formula  method  E$_c$ − E$_F$ at the interface [eV]
Ca-terminated CaZrO$_3$(010) with a Zn(0001) overlayer  ML-r2SCAN+rVV10 with HSE06 band edges  1.88
YF$_3$(001) with a TiN(001) overlayer  ML-r2SCAN+rVV10 with HSE06 band edges  2.89
ZrO2-terminated BaZrO$_3$(001) with a Cd(0001) overlayer  ML-r2SCAN+rVV10 with HSE06 band edges  1.56
Sr-terminated SrZrO$_3$(010) with a Sb(0001) overlayer  ML-r2SCAN+rVV10 with HSE06 band edges  3.30
Ta$_3$N$_5$(110) with an Y(0001) overlayer  ML-r2SCAN+rVV10 with HSE06 band edges  0.23
Pb(001) on CeO2(110) (fluorite structure)  ML-r2SCAN+rVV10 with HSE06 band edges  0.94
BaO-terminated BaSnO$_3$(001) with a NiAl(110) overlayer  ML-r2SCAN+rVV10 with HSE06 band edges  -0.52
BaO-terminated BaTiO$_3$(001) with a Pd(111) overlayer  ML-r2SCAN+rVV10 with HSE06 band edges  2.38
Al-terminated LiAlO$_2$(101) with a Bi(0001) overlayer  ML-r2SCAN+rVV10 with HSE06 band edges  3.04
YTaO$_4$($\bar{1}$11) with a TiAl(101) overlayer  ML-r2SCAN+rVV10 with HSE06 band edges  1.32
polar orthorhombic hafnia-structured ZrO$_2$(210) with a Rh(001) overlayer  ML-r2SCAN+rVV10 with HSE06 band edges  2.47
Nb$_2$O$_5$(111) with a Tl(0001) overlayer  ML-r2SCAN+rVV10 with HSE06 band edges  0.50
baddeleyite-structured HfO$_2$(111) with a Cu$_3$Au(111) overlayer  ML-r2SCAN+rVV10 with HSE06 band edges  1.92
TiAl(101) on YPO4(100) (zircon structure)  ML-r2SCAN+rVV10 with HSE06 band edges  3.06
Si$_2$N$_2$O(110) with an Al(111) overlayer  ML-r2SCAN+rVV10 with HSE06 band edges  3.76
CaTiO$_3$(100) with a Mo(110) overlayer  ML-r2SCAN+rVV10 with HSE06 band edges  0.05